Estimates for ideal, clean interfaces

the Fe2B (001) (I4/mcm)/SrO (100) (Fm-3m) interface was studied in ML-estimated r²SCAN+rVV10 (remark: this method failed a lab check: work of separation), where its W_sep equals 2.2 J/m².

Within ML-estimated r²SCAN+rVV10, the Ti2O (01-11) (P-3m1)/Sb2Te (0001) (P-3m1) interface is found to have a W_sep of 1.6 J/m².

Within ML-estimated r²SCAN+rVV10, the MnPt (001) (P4/mmm)/NiSb (10-10) (P63/mmc) interface is found to have a W_sep of 2.6 J/m².

Within ML-estimated r²SCAN+rVV10, Pm-3m ScAl3(111) on Im-3m Na(100) is found to have a W_sep of 0.8 J/m².